| Crystal | Symmetry | Method | Poisson's ratio |
|---|---|---|---|
| TiCuBi | I4/mmm, #139 | ML-DFT-r2SCAN | 0.31 |
| LaAlV2O8 | C2/c | ML-DFT-r2SCAN | 0.32 |